- Ca3Al2P4 (C2/c), (100) surface, from the bulk band edges: ML-DFT-r2SCAN VBM depth below vacuum 3.47 eV
- Ni3Ru on amorphous ZrO2: ML-DFT-r2SCAN (remark: a learned potential made the glass) unrelaxed W_sep 1.98 J m-2
- ScTa2S4 (Imm2): ML-DFT-PBEsol predicted band gap 0.00 eV
- Mn2PtAl (Pm), (10-2) surface: ML-DFT-r2SCAN E_ads of OH (r2SCAN) -1.26 eV